Estimated by a model fitted to DFT

Task: estimate the ML-estimated HSE06 result for a nearest-neighbor pair of a Mn atom at an interstitial site and Nb replacing a Hf atom in HfO2 (Pca21) (remark: shallow levels aren't counted).
Answer: ε(-3/-4) referenced to the valence band edge 5.71 eV